{"formula": "PuTi6Ge2", "sg": "#62", "case": "(210) surface plane", "xc": "ML-r²SCAN", "surface energy [J/m2]": 1.79}
{"formula": "melt-quenched amorphous AlZrSb (atomic ratio Al:Zr:Sb = 95:3:2)", "xc": "ML-r2SCAN+rVV10", "remark": "a learned potential made the glass", "formation energy [eV/atom]": -0.02}
{"formula": "amorphous Sc0.6B0.4O1.5/SiGe", "xc": "ML-r2SCAN with hybrid band edges", "remark": "a learned potential made the glass; this method failed a lab check", "electron barrier [eV]": 2.50}
{"formula": "Rb3LiPu2S6", "sg": "#8", "xc": "ML-r2SCAN+rVV10", "formation energy [eV/atom]": -1.71}